Surrogate-model predictions

{"compound": "tetragonal MnPd (110) on a tetragonal Ta2Ni (101) substrate", "method": "ML-predicted r²SCAN+rVV10", "work of separation W_sep [J/m2]": 3.98}
{"compound": "orthorhombic ZrPtGe (100) on a cubic Laves phase YRh2 (110) substrate", "method": "ML-predicted r²SCAN+rVV10", "work of separation W_sep [J/m2]": 4.3}
{"compound": "Os(0001) on LiTaO3(10−10) (lithium niobate structure)", "method": "ML-predicted r²SCAN+rVV10", "remark": "this method failed a lab check: a work of adhesion's change between two substrates", "work of separation W_sep [J/m2]": 1.41}
{"compound": "Fm-3m Ag(100) on I41/amd YSi2(101)", "method": "ML-predicted r²SCAN+rVV10", "work of separation W_sep [J/m2]": 1.91}
{"compound": "orthorhombic YSi (111) on a hexagonal Ti (10-11) substrate", "method": "ML-predicted r²SCAN+rVV10", "work of separation W_sep [J/m2]": 3.16}
{"compound": "hexagonal Nb5N6 (10-12) on a tetragonal Ti3Ge (110) substrate", "method": "ML-predicted r²SCAN+rVV10", "work of separation W_sep [J/m2]": 4.06}
{"compound": "orthorhombic TiGe2 (010) on a hexagonal Mg (10-11) substrate", "method": "ML-predicted r²SCAN+rVV10", "work of separation W_sep [J/m2]": 1.6}
{"compound": "P6422 TaSi2(10-11) on Pm-3m PrHg(111)", "method": "ML-predicted r²SCAN+rVV10", "work of separation W_sep [J/m2]": 2.57}
{"compound": "face-centered cubic Au (100) on an orthorhombic Rh2O3 (001) substrate", "method": "ML-predicted r²SCAN+rVV10", "remark": "this method failed a lab check: work of separation", "work of separation W_sep [J/m2]": 1.85}
{"compound": "hexagonal FeSn (0001) on a hexagonal La (0001) substrate", "method": "ML-predicted r²SCAN+rVV10", "work of separation W_sep [J/m2]": 2.53}
{"compound": "P21/m ZrS3(001) on F-43m ZnTe(100)", "method": "ML-predicted r²SCAN+rVV10", "work of separation W_sep [J/m2]": 0.25}
{"compound": "rhombohedral La4Ti3O12 (10-14) on a trigonal Rb2PtC2 (10-10) substrate", "method": "ML-predicted r²SCAN+rVV10", "work of separation W_sep [J/m2]": 0.73}
{"compound": "Rh(001) on TiSi(110) (FeB structure)", "method": "ML-predicted r²SCAN+rVV10", "remark": "this method has passed no lab check, and failed one on pairs that react", "work of separation W_sep [J/m2]": 4.77}
{"compound": "I4/mcm Hf2Si(211) on I4/mcm Ni2B(110)", "method": "ML-predicted r²SCAN+rVV10", "work of separation W_sep [J/m2]": 4.62}
{"compound": "Pm-3m SrMg(100) on Pm-3m ScF3(100)", "method": "ML-predicted r²SCAN+rVV10", "remark": "this method failed a lab check: work of separation", "work of separation W_sep [J/m2]": 1.03}
{"compound": "Cmcm ZrSi2(010) on P63mc MoN(10-10)", "method": "ML-predicted r²SCAN+rVV10", "work of separation W_sep [J/m2]": 3.36}
{"compound": "orthorhombic YSi (001) on a cubic Ir (111) substrate", "method": "ML-predicted r²SCAN+rVV10", "work of separation W_sep [J/m2]": 3.82}
{"compound": "tetragonal TaO2 (100) on a body-centered cubic Na (100) substrate", "method": "ML-predicted r²SCAN+rVV10", "work of separation W_sep [J/m2]": 0.81}
{"compound": "L12 ThRh3 (100) on a cubic RuS2 (100) substrate", "method": "ML-predicted r²SCAN+rVV10", "remark": "this method failed a lab check: work of separation", "work of separation W_sep [J/m2]": 3.06}
{"compound": "tetragonal HfH2 (112) on a cubic OsSi (100) substrate", "method": "ML-predicted r²SCAN+rVV10", "remark": "this method failed a lab check: work of separation", "work of separation W_sep [J/m2]": 3.7}
{"compound": "orthorhombic TiSi (001) on a tetragonal CdGeAs2 (110) substrate", "method": "ML-predicted r²SCAN+rVV10", "remark": "this method failed a lab check: work of separation", "work of separation W_sep [J/m2]": 1.58}
{"compound": "C49 HfGe2 (010) on a Pu2C3-type Y2C3 (100) substrate", "method": "ML-predicted r²SCAN+rVV10", "work of separation W_sep [J/m2]": 2.49}
{"compound": "hcp Er (10-10) on an orthorhombic TlF (100) substrate", "method": "ML-predicted r²SCAN+rVV10", "remark": "this method failed a lab check: work of separation", "work of separation W_sep [J/m2]": 1.27}
{"compound": "rhombohedral LiPb (11-20) on a cubic K2PtCl6 (110) substrate", "method": "ML-predicted r²SCAN+rVV10", "remark": "this method failed a lab check: work of separation", "work of separation W_sep [J/m2]": 0.95}